Machine-learning estimates, not calculations

We ran surrogate HSE06 on a Cl_O substitution paired with interstitial Cr in α-Al2O3 and found that its energy lowering upon pairing, Cl_O(-1) + Cr_i(-1) → Cl_O–Cr_i(-2) is 0.88 eV.
We ran ML-predicted HSE06 on interstitial Li as a nearest neighbour of K at an interstitial site in wurtzite BeO and found that its energy gain upon K_i(-1) + Li_i(-1) → K_i–Li_i(-2) is 0.35 eV.
We ran estimated HSE06 on the first-neighbour pair formed by the Y-on-Mg substitution and Ga occupying one O site in rock-salt MgO and found that its fixed-charge binding energy for Ga_O(-1) + Y_Mg(+1) → Ga_O–Y_Mg(0) is 0.85 eV.
We ran ML-predicted HSE06 on Cl substituting for Te and the Li_Zn substitutional defect side by side in zinc-blende ZnTe and found that its binding energy (attraction positive) for Cl_Te(-1) + Li_Zn(-1) → Cl_Te–Li_Zn(-2) is 0.2 eV.
When Si substituting for Zn with one C atom in an interstitial position as its nearest neighbour in wurtzite ZnO is calculated with ML-predicted HSE06, the energy gain upon Si_Zn(+2) + C_i(+1) → Si_Zn–C_i(+3) is -0.98 eV.
When the nearest-neighbour configuration of the Ta-on-Hf substitution and interstitial Na in monoclinic HfO2 is calculated with ML-estimated HSE06, the binding energy (positive if they attract) (Fermi level at the host's own trapped hole's level) is -0.11 eV.
We ran estimated HSE06 on a complex of Nb occupying one W site and Mn at an interstitial site at nearest-neighbour separation in bulk 2H-WSe2 and found that its Fermi-level-dependent binding energy at the valence band's top is 1.34 eV.
When a complex of a Ge atom occupying a Si site and interstitial Co in SiGe, ordered as zinc blende (the real alloy is random) is calculated with estimated HSE06, the binding energy (positive if they attract) (Ge_Si(0) + Co_i(+1) → Ge_Si–Co_i(+1)) is 0.06 eV.
When one Te atom in place of a host Si atom in the first coordination shell of one N atom in place of a host Si atom in 4H-SiC [P63mc] is calculated with ML-HSE06, the pair binding energy (N_Si(0) + Te_Si(0) → N_Si–Te_Si(0)) is 1.33 eV.
When N at a Ge site next to substitutional P on the Ge sublattice in diamond-cubic Ge is calculated with ML-estimated HSE06, the neutral binding energy is 1.47 eV.
We ran surrogate HSE06 on C on Si's site next to Lu on Si's site in beta-Si3N4 [P63/m] and found that its binding energy associated with C_Si(-2) + Lu_Si(-1) → C_Si–Lu_Si(-3) is 0.26 eV.
When Mg on Ga's site next to Ta on Ga's site in hexagonal GaN is calculated with estimated HSE06, the binding energy for all-neutral constituents is 3.47 eV.